Calculated results with some random noise added

Crystal	Space group	System	Theory	Result
silicon	-	S atom occupying a Si site next to an extra, interstitial Cl atom	approximate HSE06	binding energy (positive if they attract) (S_Si(0) + Cl_i(0) → S_Si–Cl_i(0)) 2.04 eV
wurtzite GaN	P63mc	substitutional Li on the Ga sublattice beside Fe in place of one Ga atom	approximate HSE06	binding energy of the neutral pair 0.7 eV